Predictions of a model fitted to DFT for known or invented materials.

| Compound | Space group | Theory | Result |
|---|---|---|---|
| SrIrLaGa2 | P4/nmm | ML-DFT-r2SCAN | v$_t$ 1.76 km s⁻¹ |
| Ti$_8$NbV$_3$Pd$_4$ | R3m, no. 160 | ML-DFT-r2SCAN | volume-normalised absorption cross-section of a small spherical particle in water over 400–700 nm 12.9 μm²/μm³ |
| NaMgNi2Si2 | P-3m1 | ML-DFT-r2SCAN | lowest plasmon frequency 15.6 eV |
| Ba8PdO2 | C2/m | ML-r2SCAN+rVV10 | energy of cohesion 3.63 eV atom⁻¹ |